Properties predicted by machine learning for known or invented materials

## rhombohedral Bi$_4$GeSc$_6$SiZr$_6$ [R32, no. 155]
ML-HSE06 hybrid DFT results
predicted bandgap: 0.00 eV

## Nb3CrGa8 [Pm]
ML-HSE06 hybrid DFT results
predicted bandgap: 0.00 eV

## tetragonal BaLi$_6$O$_4$ [P4$_2$/nmc, no. 137]
ML-HSE06 hybrid DFT results
predicted bandgap: 5.32 eV

## triclinic C$_8$H$_8$Ag$_2$Br$_6$O$_{11}$Ca [P-1, no. 2]
ML-HSE06 hybrid DFT results
predicted bandgap: 3.92 eV

## rhombohedral Cl$_6$MnTi [R3, no. 146]
ML-HSE06 hybrid DFT results
predicted bandgap: 2.75 eV

## triclinic BeClGe$_9$H$_{16}$O$_8$Sr [P-1, no. 2]
ML-HSE06 hybrid DFT results
predicted bandgap: 3.73 eV

## orthorhombic CsH$_2$Ni [Cmcm, no. 63]
ML-HSE06 hybrid DFT results
predicted bandgap: 1.43 eV

## rhombohedral K$_3$Se$_8$UY$_3$ [R-3m, no. 166]
ML-HSE06 with spin-orbit coupling results
predicted bandgap: 2.30 eV

## LiAg2Bi3O6 [C2/m]
ML-HSE06 hybrid DFT results
predicted bandgap: 2.37 eV

## Cs6H2ClF3 [C2/m]
ML-HSE06 hybrid DFT results
predicted bandgap: 4.42 eV

## tetragonal FeHf$_2$PtSb$_2$ [I-42d, no. 122]
ML-HSE06 hybrid DFT results
predicted bandgap: 1.59 eV

## monoclinic AsGa$_3$P$_2$ [Cc, no. 9]
ML-DD-r2SCANH with spin-orbit coupling results
predicted bandgap: 2.10 eV

## rhombohedral N$_8$ReWZr$_4$ [R3m, no. 160]
ML-HSE06 hybrid DFT results
predicted bandgap: 0.03 eV

## Hf3InC2 [P63/mmc]
ML-HSE06 hybrid DFT results
predicted bandgap: 0.00 eV

## BaPdOF4 [Pbcm]
ML-HSE06 hybrid DFT results
predicted bandgap: 2.39 eV

## orthorhombic O$_6$PbSi$_2$Sr [Cmcm, no. 63]
an ML model of an optimally tuned hybrid with spin-orbit coupling results
predicted bandgap: 6.23 eV

## monoclinic AsIrSe [P2$_1$/c, no. 14]
ML-HSE06 hybrid DFT results
predicted bandgap: 1.53 eV

## monoclinic NaO$_2$PaS$_2$Sn$_2$Te [C2/c, no. 15]
ML-HSE06 hybrid DFT results
predicted bandgap: 1.41 eV

## monoclinic Ag$_2$AsF$_6$ [C2/c, no. 15]
ML-HSE06 hybrid DFT results
predicted bandgap: 0.00 eV

## orthorhombic Pt$_3$Se$_{19}$SiV$_7$ [Pbam, no. 55]
ML-HSE06 hybrid DFT results
predicted bandgap: 0.12 eV

## Ba3BiO5 [P4/m]
ML-HSE06 hybrid DFT results
predicted bandgap: 0.52 eV

## rhombohedral Ca$_2$MgSnTe$_4$ [R-3m, no. 166]
ML-G0W0 with spin-orbit coupling results
predicted bandgap: 1.70 eV

## Li3B5O4 [R-3m]
ML-HSEsol results
predicted bandgap: 3.25 eV

## Cs2PbS4 [Pnma]
ML-HSE06+D3 results
predicted bandgap: 2.14 eV

## monoclinic F$_3$MoO$_4$Ta [Cc, no. 9]
ML-HSE06 hybrid DFT results
predicted bandgap: 4.06 eV

## tetragonal strontium metaborate [I-4, no. 82]
ML-HSE06 hybrid DFT results
predicted bandgap: 7.80 eV

## orthorhombic Ag$_2$F$_5$Se [Cmcm, no. 63]
ML-HSE06 hybrid DFT results
predicted bandgap: 0.00 eV

## orthorhombic GaN$_3$OSr$_4$ [Pbca, no. 61]
ML-HSE06 hybrid DFT results
predicted bandgap: 2.24 eV

## ZrTi5W2CO12 [P21/c]
ML-HSE06 hybrid DFT results
predicted bandgap: 1.07 eV

## orthorhombic AsMg$_2$N$_3$ [Cmc2$_1$, no. 36]
ML-DD-r2SCANH with spin-orbit coupling results
predicted bandgap: 4.96 eV

## orthorhombic AlHMgO$_4$ [Imma, no. 74]
ML-HSE06 hybrid DFT results
predicted bandgap: 6.30 eV

## Ba(O2)2 [P42/mnm]
ML-HSE06 hybrid DFT results
predicted bandgap: 1.82 eV